Predictions of a model fitted to DFT for materials that may not exist (not first-principles results).

formula; space group; method; Debye temperature θD from the average phonon frequency [K]
trigonal AlIrLaO6; P-31c; ML-r²SCAN; 731
ZnCd2Sn3N6; P-1; ML-r²SCAN; 634
hexagonal CdCs6S4; P63mc; ML-r2SCAN+rVV10; 190
orthorhombic NiTiZr; Pnma; ML-r²SCAN; 334
CdSiSb2; I-42d; ML-r²SCAN; 304
orthorhombic LaZn2; Imma; ML-r²SCAN; 208
monoclinic Ag5Cl6Li; C2/m; ML-r²SCAN; 217
orthorhombic CdGePSb; I212121; ML-r2SCAN+rVV10; 324
trigonal Ca4Ir3O24PdW4; P312; ML-r²SCAN; 702
Mg2BeMoN4; R-3; ML-r²SCAN; 876
trigonal O6PtSbSm; P312; ML-r²SCAN; 725
SrMgV2Si2O11; C2/c; ML-r²SCAN; 867
trigonal C3NaS6Ti6; P-31m; ML-r²SCAN; 588
monoclinic La(CH3ON)2(HCO2)3; C2; ML-r²SCAN; 1931
orthorhombic BiCa3Cl3O3; Pnma; ML-r²SCAN; 442
Ge5SeS4; Cm; ML-r2SCAN+rVV10; 316
orthorhombic MnNa5S4; Pmmn; ML-r2SCAN+rVV10; 337
cubic B6Cd2Co21; Fm-3m; ML-r²SCAN; 493
Na2ZnP2O7; P42/mnm; ML-r²SCAN; 866
rhombohedral K4Sb2Zn; R-3m; ML-r2SCAN+rVV10; 185
CsRb2MnF5; P-31c; ML-r²SCAN; 317
Li6WN4; P42/nmc; ML-r²SCAN; 847
orthorhombic CuMg3Sn2Te8; Imm2; ML-r²SCAN; 239
monoclinic AgAs3Ge2; Cc; ML-r2SCAN+rVV10; 313